Calculated results with some random noise added

A-La₂O₃, complex formed by zirconium replacing lanthanum and silicon replacing lanthanum | approximate DFT-HSE06 (remark: the host may rearrange around Si_La–Zr_La(+3)) | (3+/2+) charge transition level above the VBM: 0.52 eV
α-Al2O3 in R-3c, C on Al's site next to La on Al's site | approximate DFT-HSE06 | (0/−) charge transition level above the VBM: 4.31 eV
β-Si₃N₄, boron replacing silicon | approximate DFT-HSE06 | (0/−) charge transition level above the VBM: 1.38 eV
hexagonal GaN, complex formed by lithium replacing gallium and boron replacing gallium | approximate DFT-HSE06 | (0/−) charge transition level above the VBM: 1.04 eV
monoclinic HfO₂ in P2₁/c, No. 14, complex formed by strontium replacing hafnium and sulfur replacing oxygen | approximate DFT-HSE06 | (2+/0) charge transition level above the VBM: 2.56 eV
cubic Sc₂O₃, complex formed by a missing oxygen atom and silicon replacing scandium | approximate DFT-HSE06 | (2+/+) charge transition level above the VBM: 3.95 eV
wurtzite AlN in P63mc, Cd on Al's site | approximate DFT-HSE06 | (+/0) charge transition level above the VBM: 0.43 eV
diamond (C), complex formed by interstitial hydrogen and substitutional aluminum | approximate DFT-HSE06 | (−/2−) charge transition level above the VBM: 4.96 eV
4H-SiC, missing carbon atom | approximate DFT-HSE06 | (0/−) charge transition level above the VBM: 2.84 eV
diamond-cubic Ge in Fd3̄m, No. 227, complex formed by a lattice vacancy and substitutional bismuth | approximate DFT-HSE06 | (2−/3−) charge transition level above the VBM: 0.92 eV
monoclinic Ga₂O₃, complex formed by nitrogen replacing oxygen and aluminum replacing gallium | approximate DFT-HSE06 | (+/0) charge transition level above the VBM: 1.72 eV
anatase TiO2 in I41/amd, Y on Ti's site | approximate DFT-HSE06 | (0/−) charge transition level above the VBM: 1.47 eV
InGaZnO₄ in P2/m, No. 10, interstitial fluorine, ordered mixed crystal | approximate DFT-HSE06 (remark: F_i can rearrange into a lower defect) | (0/−) charge transition level above the VBM: 1.11 eV
zinc-blende SiGe in F-43m, P on Si's site next to a vacancy of Ge, an ordered alloy | approximate DFT-HSE06 (remark: P_Si–v_Ge(-1) can rearrange into a lower defect; P_Si–v_Ge(-2) can rearrange into a lower defect) | (−/2−) charge transition level above the VBM: 1.09 eV
BN in F4̄3m, No. 216, complex formed by interstitial hydrogen and magnesium replacing boron | approximate DFT-HSE06 | (0/2−) charge transition level above the VBM: 4.94 eV
alpha-quartz GeO₂ in P3₁21, No. 152, complex formed by yttrium replacing germanium and nitrogen replacing oxygen | approximate DFT-HSE06 (remark: N_O–Y_Ge can rearrange into a lower defect; the host may rearrange around N_O–Y_Ge(+1)) | (+/0) charge transition level above the VBM: 3.07 eV